At the ML-HSE06 + spin-orbit coupling level, the InxGa1−xP (x = 0.375)–Al0.5Ga0.5As0.5Sb0.5 heterointerface (substrate: Al0.0625Ga0.9375As(001)) (remark: this method failed a lab check) shows a valence band offset ΔE_v (positive if lower in Al0.5Ga0.5As0.5Sb0.5) of -0.86 eV. According to ML-HSE06 + spin-orbit coupling, the In0.5625Al0.4375As0.625P0.375–InxAl1−xAs (x = 0.4375) heterointerface (substrate: GaSb(001)) (remark: this method failed a lab check) has a valence band offset ΔE_v (positive if lower in In0.4375Al0.5625As) of -0.04 eV.